Neural-network predictions for known or invented materials.

ZrN(100)/monolayer GaS junction by ML-r²SCAN+rVV10 → unrelaxed work of separation 1.45 J/m²
TiTe2/monolayer α-In2Se3 (tetrahedral In down) junction by ML-r²SCAN+rVV10 → unrelaxed work of separation 0.24 J/m²
ZrC(100)/monolayer GaTe junction by ML-r²SCAN+rVV10 → unrelaxed work of separation 0.44 J/m²
TaN(100)/monolayer ZrNCl junction by ML-r²SCAN+rVV10 → unrelaxed work of separation 1.36 J/m²